Machine-learning estimates for real and hypothetical materials (not calculations)

With ML-DFT-r2SCAN, we obtain for AuMn2Se4 (space group Cmmm) a universal anisotropy index A^U of 1.05. Calculations on LiPtScO4 (space group Imma) with ML-DFT-r2SCAN yield a universal anisotropy index A^U of 0.54. Calculations on N4O8Ti7 (space group P6_3) with ML-DFT-r2SCAN yield a universal anisotropy index A^U of 0.29. Calculations on As5Ba8Se (space group I-4) with ML-r²SCAN+rVV10 yield a universal anisotropy index A^U of 0.53. With ML-r²SCAN+rVV10, we obtain for Nb2Pb3S4Te3 (space group P6_3) a universal anisotropy index A^U of 1.49. Calculations on C2SiTi4 (space group Cmcm) with ML-DFT-r2SCAN yield a universal anisotropy index A^U of 0.37. With ML-DFT-r2SCAN, we obtain for LiNd2OsO6 (space group P21/c) a universal anisotropy index A^U of 0.44. Calculations on InSi5Sr3Y2 (space group P-6m2) with ML-DFT-r2SCAN yield a universal anisotropy index A^U of 0.152.